Machine-learning estimates, not calculations

We ran ML-estimated r2SCAN+rVV10 on Fm-3m NiSi2(110) on R-3c NdAlO3(11-20) (remark: this method failed a lab check: work of separation) and found that its work per unit area to separate the interface into two free surfaces is 1.39 J/m².
We ran ML-estimated r2SCAN+rVV10 on TaB(111) with a TiN(100) overlayer and found that its work per unit area to separate the interface into two free surfaces is 2.25 J/m².
When the Pt(111)–lithiophosphate-type Li$_3$PO$_4$(110) interface is calculated with ML-estimated r2SCAN+rVV10 (remark: this method failed a lab check: a work of adhesion's change between two substrates), the reversible work per unit area to separate the interface into two free surfaces is 0.69 J/m².
When Cmcm CrB(010) on Fm-3m Ir(111) is calculated with ML-estimated r2SCAN+rVV10, the work per unit area to separate the interface into two free surfaces is 5.64 J/m².
We ran ML-estimated r2SCAN+rVV10 on Cs(100) with a Zr$_5$Te$_6$(10$\bar{1}$1) overlayer and found that its work per unit area to separate the interface into two free surfaces is 0.7 J/m².
We ran ML-estimated r2SCAN+rVV10 on V$_3$B$_4$(001) with a Cu$_{15}$Si$_4$(100) overlayer and found that its work per unit area to separate the interface into two free surfaces is 4.01 J/m².
When the Hf(0001)–MnP-type NiGe(011) interface is calculated with ML-estimated r2SCAN+rVV10 (remark: this method has passed no lab check, and failed one on pairs that react), the reversible work per unit area to separate the interface into two free surfaces is 3.85 J/m².
When Pm-3m HoTl(100) on P-6m2 NbN(10-10) is calculated with ML-estimated r2SCAN+rVV10, the work per unit area to separate the interface into two free surfaces is 3.23 J/m².
When Mg$_4$Nb$_2$O$_9$(0001) with a Ti(0001) overlayer is calculated with ML-estimated r2SCAN+rVV10 (remark: this method failed a lab check: work of separation), the work per unit area to separate the interface into two free surfaces is 2.79 J/m².
We ran ML-estimated r2SCAN+rVV10 on Pm-3n V3Si(100) on Immm Ti3B4(001) and found that its work per unit area to separate the interface into two free surfaces is 3.5 J/m².
We ran ML-estimated r2SCAN+rVV10 on P63/mmc La(0001) on Pnma SrCO3(100) (remark: this method failed a lab check: work of separation) and found that its work per unit area to separate the interface into two free surfaces is 0.95 J/m².
We ran ML-estimated r2SCAN+rVV10 on Fm-3m InTe(111) on I41/a CaWO4(001) (remark: this method failed a lab check: work of separation) and found that its work per unit area to separate the interface into two free surfaces is 0.37 J/m².
We ran ML-estimated r2SCAN+rVV10 on PtS(110) with a TiN(100) overlayer (remark: this method failed a lab check: work of separation) and found that its work per unit area to separate the interface into two free surfaces is 1.56 J/m².
We ran ML-estimated r2SCAN+rVV10 on P6/mmm SrAg5(0001) on Cm AlGa3N4(010) [wurtzite (11-20)] (remark: this method failed a lab check: work of separation) and found that its work per unit area to separate the interface into two free surfaces is 1.37 J/m².
We ran ML-estimated r2SCAN+rVV10 on LiF(100) with a HfIr$_3$(100) overlayer (remark: this method failed a lab check: work of separation) and found that its work per unit area to separate the interface into two free surfaces is 1.03 J/m².
We ran ML-estimated r2SCAN+rVV10 on Al3Sc(111) on O-ended PtCoO2(0001) (delafossite structure) (remark: this method has passed no lab check, and failed one on pairs that react) and found that its reversible work per unit area to separate the interface into two free surfaces is 4.34 J/m².
When In(101) with a TaP(101) overlayer is calculated with ML-estimated r2SCAN+rVV10, the work per unit area to separate the interface into two free surfaces is 1.92 J/m².
When hexagonal NbN(10$\bar{1}$0) with a TmAu(110) overlayer is calculated with ML-estimated r2SCAN+rVV10, the work per unit area to separate the interface into two free surfaces is 2.62 J/m².
We ran ML-estimated r2SCAN+rVV10 on NiSi(001) with an IrGe(001) overlayer and found that its work per unit area to separate the interface into two free surfaces is 3 J/m².
When LuNbO$_4$(110) with a HfO$_2$(001) (Pbca) overlayer is calculated with ML-estimated r2SCAN+rVV10, the work per unit area to separate the interface into two free surfaces is 1.44 J/m².
When CaIn$_2$P$_2$(0001) with a HfS$_2$(0001) overlayer is calculated with ML-estimated r2SCAN+rVV10, the work per unit area to separate the interface into two free surfaces is 0.81 J/m².
We ran ML-estimated r2SCAN+rVV10 on MoP$_2$(010) with a Ti$_3$AlN(110) overlayer and found that its work per unit area to separate the interface into two free surfaces is 4.14 J/m².
When CuBS$_2$(101) with an YMg(110) overlayer is calculated with ML-estimated r2SCAN+rVV10 (remark: this method failed a lab check: work of separation), the work per unit area to separate the interface into two free surfaces is 2.28 J/m².
We ran ML-estimated r2SCAN+rVV10 on ThN(100) with a CuAl$_2$(101) overlayer and found that its work per unit area to separate the interface into two free surfaces is 1.97 J/m².
When Pnma LaYO3(100) on F-43m BAs(110) is calculated with ML-estimated r2SCAN+rVV10, the work per unit area to separate the interface into two free surfaces is 1.38 J/m².
When Tb(10$\bar{1}$0) with a Mo$_5$Ge$_3$(101) overlayer is calculated with ML-estimated r2SCAN+rVV10, the work per unit area to separate the interface into two free surfaces is 3.47 J/m².
We ran ML-estimated r2SCAN+rVV10 on RuAs$_2$(010) with a MoSi$_2$(101) overlayer (remark: this method failed a lab check: work of separation) and found that its work per unit area to separate the interface into two free surfaces is 2.3 J/m².
We ran ML-estimated r2SCAN+rVV10 on As$_2$Te$_3$(001) with a Cu(100) overlayer (remark: this method failed a lab check: work of separation) and found that its work per unit area to separate the interface into two free surfaces is 1.58 J/m².
When In(001) with a MoSi$_2$(110) overlayer is calculated with ML-estimated r2SCAN+rVV10, the work per unit area to separate the interface into two free surfaces is 1.72 J/m².
We ran ML-estimated r2SCAN+rVV10 on the Ir(111)–rutile-type ZnF$_2$(110) interface (remark: this method failed a lab check: a work of adhesion's change between two substrates) and found that its reversible work per unit area to separate the interface into two free surfaces is 0.69 J/m².
We ran ML-estimated r2SCAN+rVV10 on Fm-3m Ca(111) on P63/m Nb3Se4(10-10) and found that its work per unit area to separate the interface into two free surfaces is 1.55 J/m².
We ran ML-estimated r2SCAN+rVV10 on ZrSi(010) with a Nb$_4$N$_5$(100) overlayer and found that its work per unit area to separate the interface into two free surfaces is 1.97 J/m².